Machine-learning estimates for possibly hypothetical materials.

Calculations on S vacancy in BaCu2S2 (space group P-3m1) (in the growth that favours it most) with ML-r²SCAN+rVV10 with HSE06 band edges (remark: further charges may be stable) yield a formation energy ΔEf with the Fermi level at the center of the bandgap of 2.75 eV.

Calculations on Sr on Ag's site in YAg3P2S8 (space group C2/c) with an ML model of the study of a defect (r²SCAN+rVV10, against HSE06's band edges) (remark: further charges may be stable) yield an E_f(defect) at EF = (EV + EC)/2 for the most favorable chemical potentials of 1.44 eV.

Calculations on F on the S site in InS (space group R-3m) (defect formation energy minimized over growth conditions) with ML-r²SCAN+rVV10 with HSE06 band edges (remark: further charges may be stable) yield a formation energy ΔEf with the Fermi level at the center of the bandgap of 0.90 eV.

Calculations on Ra on the Na site in Na4RaSb2 (space group R-3m) (defect formation energy minimized over growth conditions) with ML-r²SCAN with HSE06 band edges (remark: further charges may be stable) yield a formation energy ΔEf with the Fermi level at the center of the bandgap of 0.20 eV.

With ML-r²SCAN with HSE06 band edges, we obtain for Li on Zn's site in Cu2ZnGeS4 (space group I-42m) (in the growth that favours it most) (remark: further charges may be stable) a formation energy ΔEf with the Fermi level at the center of the bandgap of -0.02 eV.

Calculations on a P vacancy in BeP2Zn2 (space group P1) (defect formation energy minimized over growth conditions) with ML-r²SCAN+rVV10 with HSE06 band edges (remark: further charges may be stable) yield a formation energy ΔEf with the Fermi level at the center of the bandgap of 1.96 eV.

With an ML model of the study of a defect (r²SCAN, against HSE06's band edges), we obtain for Al on the Mg site in CdMg2Te3 (space group C2) (remark: further charges may be stable) an E_f(defect) at EF = (EV + EC)/2 for the most favorable chemical potentials of 0.02 eV.

With ML-r²SCAN with HSE06 band edges, we obtain for Mg on the Al site in Al2La4O9 (space group P2_1/c) (defect formation energy minimized over growth conditions) (remark: further charges may be stable) a formation energy ΔEf with the Fermi level at the center of the bandgap of -0.01 eV.

With ML-r²SCAN with HSE06 band edges, we obtain for S vacancy in Mg6TeS5 (space group P21) (in the growth that favours it most) (remark: further charges may be stable) a formation energy ΔEf with the Fermi level at the center of the bandgap of 1.26 eV.

With ML-r²SCAN+rVV10 with HSE06 band edges, we obtain for In vacancy in Sr3InAs3 (space group Cmce) (in the growth that favours it most) (remark: further charges may be stable) a formation energy ΔEf with the Fermi level at the center of the bandgap of 1.79 eV.

With an ML model of the study of a defect (r²SCAN, against HSE06's band edges, with one trapped carrier's self-interaction removed), we obtain for Zr on the Lu site in BrLuO (space group P4/nmm) (remark: further charges may be stable) an E_f(defect) at EF = (EV + EC)/2 for the most favorable chemical potentials of -0.56 eV.

Calculations on Au on the S site in Ag3Cu3P2S8 (space group P1) (defect formation energy minimized over growth conditions) with ML-r²SCAN with HSE06 band edges (remark: further charges may be stable) yield a formation energy ΔEf with the Fermi level at the center of the bandgap of 1.35 eV.

Calculations on an O vacancy in HfIn2O5 (space group Pnma) (defect formation energy minimized over growth conditions) with ML-r²SCAN with HSE06 band edges (remark: further charges may be stable) yield a formation energy ΔEf with the Fermi level at the center of the bandgap of -1.60 eV.

With ML-r²SCAN+rVV10 with HSE06 band edges, we obtain for C on the S site in Rb2S2 (space group P-62m) (defect formation energy minimized over growth conditions) (remark: further charges may be stable) a formation energy ΔEf with the Fermi level at the center of the bandgap of 4.68 eV.

Calculations on Sc on the Mg site in Mg3N3Sc (space group P3_1) (defect formation energy minimized over growth conditions) with ML-r²SCAN with HSE06 band edges (remark: further charges may be stable) yield a formation energy ΔEf with the Fermi level at the center of the bandgap of -0.32 eV.

With ML-r²SCAN+rVV10 with HSE06 band edges, we obtain for S vacancy in Mg3In2S6 (space group R3) (in the growth that favours it most) (remark: further charges may be stable) a formation energy ΔEf with the Fermi level at the center of the bandgap of 1.40 eV.

With ML-r²SCAN+rVV10 with HSE06 band edges, we obtain for interstitial Se in AsSbSe3 (space group C2/m) (defect formation energy minimized over growth conditions) (remark: further charges may be stable) a formation energy ΔEf with the Fermi level at the center of the bandgap of 0.99 eV.

With ML-r²SCAN with HSE06 band edges, we obtain for N on the O site in scheelite LaNbO4 (defect formation energy minimized over growth conditions) (remark: further charges may be stable) a formation energy ΔEf with the Fermi level at the center of the bandgap of 1.74 eV.

Calculations on Cu on the Zn site in AlAsSeZn (space group R3m) with an ML model of the study of a defect (r²SCAN+rVV10, against HSE06's band edges, with one trapped carrier's self-interaction removed) (remark: further charges may be stable) yield an E_f(defect) at EF = (EV + EC)/2 for the most favorable chemical potentials of 0.27 eV.

With ML-r²SCAN+rVV10 with HSE06 band edges, we obtain for interstitial S in MoS6W2 (space group Cmcm) (defect formation energy minimized over growth conditions) (remark: further charges may be stable) a formation energy ΔEf with the Fermi level at the center of the bandgap of 2.81 eV.

With an ML model of the study of a defect (r²SCAN, against HSE06's band edges), we obtain for a H interstitial defect in CuK2O4P (space group P1) (remark: further charges may be stable) an E_f(defect) at EF = (EV + EC)/2 for the most favorable chemical potentials of 1.78 eV.

Calculations on Zn on B's site in CsNbB2O6 (space group Pmn21) (in the growth that favours it most) with ML-r²SCAN with HSE06 band edges (remark: further charges may be stable) yield a formation energy ΔEf with the Fermi level at the center of the bandgap of 1.62 eV.

Calculations on Zr on the Sc site in SbScTe3 (space group Pnma) (defect formation energy minimized over growth conditions) with ML-r²SCAN+rVV10 with HSE06 band edges (remark: further charges may be stable) yield a formation energy ΔEf with the Fermi level at the center of the bandgap of 0.37 eV.

Calculations on Ca on the Hg site in Cd2HgS3 (space group Cc) (defect formation energy minimized over growth conditions) with ML-r²SCAN+rVV10 with HSE06 band edges (remark: further charges may be stable) yield a formation energy ΔEf with the Fermi level at the center of the bandgap of 0.68 eV.